# Output of a DFT surrogate for possibly hypothetical materials (not simulated directly)

Calculations on amorphous Zr54La24Ti15Si7 oxide with ML-r²SCAN+rVV10 (remark: a learned potential made the glass) yield a Young's modulus of 113 GPa.
Calculations on a-H-W-C-N (24 at.% W, 14 at.% C and 5 at.% N, balance H, 2.214 g/cc) with ML-r²SCAN+rVV10 (remark: a learned potential made the glass) yield a Young's modulus of 186 GPa.
Calculations on a-AlTaON (31.6 at.% Al, 6.9 at.% Ta, 54.7 at.% O and 6.8 at.% N) with ML-r²SCAN+rVV10 (remark: a learned potential made the glass) yield a Young's modulus of 157 GPa.
With ML-r²SCAN+rVV10, we obtain for a-N-Sb (27 at.% Sb, balance N, 2.052 g/cc) (remark: a learned potential made the glass) a Young's modulus of 51.6 GPa.
Calculations on amorphous Ge28Si29Se43 with ML-r²SCAN+rVV10 (remark: a learned potential made the glass) yield a Young's modulus of 38.6 GPa.
Calculations on a-Te-Ge-As-Se (13 at.% Ge, 11 at.% As and 8 at.% Se, balance Te) with ML-r²SCAN+rVV10 (remark: a learned potential made the glass) yield a Young's modulus of 18.8 GPa.
With ML-r²SCAN+rVV10, we obtain for a-IGTO (In:Sn:Ga = 67:18:15) (remark: a learned potential made the glass) a Young's modulus of 113 GPa.
With ML-DFT-r2SCAN, we obtain for a-Ni-B-P (33 at.% B and 27 at.% P, balance Ni) (remark: a learned potential made the glass; the modulus is about 15% above a fully relaxed glass's) a Young's modulus of 139 GPa.
With ML-r²SCAN+rVV10, we obtain for amorphous Sn71Si18Hf11 oxide (remark: a learned potential made the glass) a Young's modulus of 114 GPa.
Calculations on amorphous boron silicon germanium oxide (B<sub>0.51</sub>Si<sub>0.27</sub>Ge<sub>0.22</sub>O<sub>1.745</sub>) with ML-r²SCAN+rVV10 (remark: a learned potential made the glass) yield a Young's modulus of 36.5 GPa.
With ML-r²SCAN+rVV10, we obtain for a-IGTO (In:Sn:Ga = 68:22:10) (remark: a learned potential made the glass) a Young's modulus of 113 GPa.
With ML-r²SCAN+rVV10, we obtain for amorphous In48Si42Sn10 oxide (remark: a learned potential made the glass) a Young's modulus of 90 GPa.
With ML-r²SCAN+rVV10, we obtain for amorphous Mg90Ca10 oxynitride with 15% N (remark: a learned potential made the glass) a Young's modulus of 113 GPa.
With ML-r²SCAN+rVV10, we obtain for amorphous Ge6Se48Te46 (remark: a learned potential made the glass) a Young's modulus of 16.5 GPa.
Calculations on amorphous Ga54Al24W14Sn8 oxide with ML-r²SCAN+rVV10 (remark: a learned potential made the glass) yield a Young's modulus of 100 GPa.
With ML-r²SCAN+rVV10, we obtain for a-MgSiON (22.6 at.% Mg, 21.8 at.% Si, 34.5 at.% O and 21.1 at.% N) (remark: a learned potential made the glass) a Young's modulus of 141 GPa.
Calculations on a-IGTO (In:Sn:Ga = 47:28:25) with ML-r²SCAN+rVV10 (remark: a learned potential made the glass) yield a Young's modulus of 116 GPa.
With ML-r²SCAN+rVV10, we obtain for amorphous hafnium tantalum zirconium oxide (Hf<sub>0.59</sub>Ta<sub>0.35</sub>Zr<sub>0.06</sub>O<sub>2.175</sub>) (remark: a learned potential made the glass) a Young's modulus of 129 GPa.
With ML-r²SCAN+rVV10, we obtain for amorphous lead tungsten tellurium oxide (Pb<sub>0.59</sub>W<sub>0.27</sub>Te<sub>0.14</sub>O<sub>1.68</sub>) (remark: a learned potential made the glass) a Young's modulus of 31.4 GPa.
Calculations on amorphous Si66Al17B17 oxynitride with 59% N with ML-r²SCAN+rVV10 (remark: a learned potential made the glass) yield a Young's modulus of 169 GPa.
Calculations on Fe-B-Zr metallic glass (15 at.% B and 15 at.% Zr, balance Fe) with ML-DFT-r2SCAN (remark: a learned potential made the glass; the modulus is about 15% above a fully relaxed glass's) yield a Young's modulus of 139 GPa.
With ML-r²SCAN+rVV10, we obtain for amorphous strontium niobium lanthanum oxide (Sr<sub>0.53</sub>Nb<sub>0.25</sub>La<sub>0.22</sub>O<sub>1.485</sub>) (remark: a learned potential made the glass) a Young's modulus of 61 GPa.
Calculations on amorphous aluminum zinc germanium oxide (Al<sub>0.57</sub>Zn<sub>0.27</sub>Ge<sub>0.16</sub>O<sub>1.445</sub>) with ML-r²SCAN+rVV10 (remark: a learned potential made the glass) yield a Young's modulus of 121 GPa.
With ML-r²SCAN+rVV10, we obtain for amorphous Si45Sn44Zn11 oxide (remark: a learned potential made the glass) a Young's modulus of 84 GPa.
Calculations on a-HfTiON (19.4 at.% Hf, 15.2 at.% Ti, 57.5 at.% O and 7.8 at.% N) with ML-r²SCAN+rVV10 (remark: a learned potential made the glass) yield a Young's modulus of 147 GPa.
With ML-r²SCAN+rVV10, we obtain for amorphous boron silicon aluminum phosphorus oxide (B<sub>0.53</sub>Si<sub>0.24</sub>Al<sub>0.17</sub>P<sub>0.06</sub>O<sub>1.68</sub>) (remark: a learned potential made the glass) a Young's modulus of 43.6 GPa.
Calculations on Ir-Hf-Ga metallic glass (32 at.% Hf and 23 at.% Ga, balance Ir) with ML-DFT-r2SCAN (remark: a learned potential made the glass; the modulus is about 15% above a fully relaxed glass's) yield a Young's modulus of 134 GPa.
With ML-DFT-r2SCAN, we obtain for amorphous Si64B29Ni7 (remark: a learned potential made the glass; the modulus is about 15% above a fully relaxed glass's) a Young's modulus of 110 GPa.
Calculations on amorphous silicon magnesium aluminum oxide (Si<sub>0.71</sub>Mg<sub>0.24</sub>Al<sub>0.05</sub>O<sub>1.735</sub>) with ML-r²SCAN+rVV10 (remark: a learned potential made the glass) yield a Young's modulus of 77 GPa.
With ML-r²SCAN+rVV10, we obtain for a-Se-Te-Sb-In (21 at.% Te, 15 at.% Sb and 3 at.% In, balance Se) (remark: a learned potential made the glass) a Young's modulus of 18.3 GPa.
With ML-r²SCAN+rVV10, we obtain for a-Ag-S-Te-Se (27 at.% S, 24 at.% Te and 15 at.% Se, balance Ag) (remark: a learned potential made the glass) a Young's modulus of 30.9 GPa.
With ML-r²SCAN+rVV10, we obtain for amorphous Si31Sb7As6Se56 (remark: a learned potential made the glass) a Young's modulus of 16.9 GPa.